# Learned estimates of DFT results for known or invented materials (not first-principles results)

When rhombohedral bismuthyl fluoride [R-3m] is calculated with ML-DFT-r2SCAN, the optical dielectric constant calculated with r2SCAN is 4.56. When tetragonal Ca₃PbSe₄ [I4/mmm] is calculated with ML-DFT-r2SCAN, the optical dielectric constant calculated with r2SCAN is 7.34. When cubic Ba₂InAsO₆ [Fm-3m] is calculated with ML-DFT-r2SCAN, the ion-clamped dielectric constant is 4.59. We ran ML-DFT-HSE06 on rhombohedral TlSbO₃ [R-3] and found that its ion-clamped dielectric constant is 4.01.